Surrogate-model predictions

Calculations on the B–Ca complex (BHf–CaHf) in monoclinic HfO2 (P2_1/c) with ML-HSE06 yield an Eb for B_Hf[+1] + Ca_Hf[0] → (B_Hf-Ca_Hf)[+1] (energy released on pairing) of 1.62 eV.
With estimated HSE06, we obtain for the Li–Sc complex (LiAl–ScAl) in B3 AlAs an Eb for Li_Al[−2] + Sc_Al[0] → (Li_Al-Sc_Al)[−2] (energy released on pairing) of 0.05 eV.
With ML-estimated HSE06, we obtain for Sc on Be's site next to interstitial vanadium (V, which isn't a vacancy) in wurtzite BeO (P63mc) an Eb for Fermi energy at the conduction band edge (energy released on pairing) of 1.29 eV.
Calculations on the S–Fe complex (S_O–Fe_i) in monoclinic Ga2O3 with ML-predicted HSE06 yield an Eb for S_O[0] + Fe_i[0] → (S_O-Fe_i)[0] (energy released on pairing) of 0.05 eV.
Calculations on the C–Si complex (CLa–SiLa) in hexagonal La2O3 with surrogate HSE06 yield an Eb for Fermi energy at mid-gap (energy released on pairing) of 0.74 eV.
With ML-predicted HSE06, we obtain for the P–vacancy complex (PZr–VHf) in monoclinic ordered Hf0.5Zr0.5O2 (Pc) (an ordered alloy) an Eb for P_Zr[+1] + V_Hf[−1] → (P_Zr-V_Hf)[0] (energy released on pairing) of 1 eV.
With ML-HSE06, we obtain for the Mn–W complex (MnMo–WMo) in molybdenite (MoS2) (P6_3/mmc) an Eb for Mn_Mo[+1] + W_Mo[0] → (Mn_Mo-W_Mo)[+1] (energy released on pairing) of -0.2 eV.
With ML-HSE06, we obtain for the P–Te complex (PSi–TeO) in sinoite (Si2N2O) an Eb for neutral pair from neutral constituents (energy released on pairing) of 1.48 eV.
With surrogate HSE06, we obtain for the Ga–Li complex (GaTi–LiTi) in rutile (TiO2) an Eb for neutral pair from neutral constituents (energy released on pairing) of 0.66 eV.
With ML-HSE06, we obtain for the Bi–P complex (BiC–PSi) in 3C-SiC an Eb for neutral pair from neutral constituents (energy released on pairing) of 0.8 eV.
Calculations on the Mo–Cr complex (Mo_Si–Cr_i) in diamond cubic Si with surrogate HSE06 yield an Eb for Mo_Si[+1] + Cr_i[+1] → (Mo_Si-Cr_i)[+2] (energy released on pairing) of 0.22 eV.
With ML-predicted HSE06, we obtain for Mg on B's site next to Ta on B's site in h-BN (P63/mmc) an Eb for Mg_B[−1] + Ta_B[+1] → (Mg_B-Ta_B)[0] (energy released on pairing) of 1.74 eV.
Calculations on the Fe–La complex (FeAl–LaAl) in sapphire (Al2O3) with ML-estimated HSE06 yield an Eb for Fe_Al[+1] + La_Al[0] → (Fe_Al-La_Al)[+1] (energy released on pairing) of 0.58 eV.
Calculations on the Zr–Be complex (Zr_Ga–Be_i) in wurtzite GaN with surrogate HSE06 yield an Eb for Zr_Ga[+1] + Be_i[+2] → (Zr_Ga-Be_i)[+3] (energy released on pairing) of -0.85 eV.
Calculations on the Nb–S complex (NbAl–SN) in 2H-AlN with ML-predicted HSE06 yield an Eb for Nb_Al[0] + S_N[+1] → (Nb_Al-S_N)[+1] (energy released on pairing) of 0.58 eV.
Calculations on the F–Mn complex (F_Ge–Mn_i) in α-Ge with surrogate HSE06 yield an Eb for F_Ge[0] + Mn_i[+1] → (F_Ge-Mn_i)[+1] (energy released on pairing) of 1.81 eV.
With ML-predicted HSE06, we obtain for the Cl–Cl complex (Cl_O–Cl_i) in alpha-quartz GeO2 an Eb for neutral pair from neutral constituents (energy released on pairing) of 3.13 eV.
Calculations on the S–Zr complex (SO–ZrSi) in tetragonal HfSiO4 (I4_1/amd) with estimated HSE06 yield an Eb for neutral pair from neutral constituents (energy released on pairing) of 0.23 eV.
Calculations on the Cl–Mn complex (Cl_As–Mn_i) in ZB GaAs with ML-predicted HSE06 yield an Eb for Cl_As[0] + Mn_i[0] → (Cl_As-Mn_i)[0] (energy released on pairing) of 0.75 eV.
Calculations on F on Se's site next to In on W's site in 2H-WSe2 (P63/mmc) with ML-HSE06 yield an Eb for F_Se[0] + In_W[−2] → (F_Se-In_W)[−2] (energy released on pairing) of 1.17 eV.
With ML-estimated HSE06, we obtain for the La–Mo complex (LaSn–MoSn) in alpha-SnO an Eb for neutral pair from neutral constituents (energy released on pairing) of 0.81 eV.
With estimated HSE06, we obtain for the Cd–N complex (Cd_Zn–N_i) in wurtzite ZnO an Eb for neutral pair from neutral constituents (energy released on pairing) of 0.19 eV.
With ML-HSE06, we obtain for the vacancy–vacancy complex (VN–VN) in β-Si3N4 (P6_3/m) an Eb for neutral pair from neutral constituents (energy released on pairing) of 1.67 eV.
Calculations on the Cu–vacancy complex (CuZn–VSe) in zinc-blende ZnSe with ML-estimated HSE06 yield an Eb for Fermi energy at mid-gap (energy released on pairing) of 1.19 eV.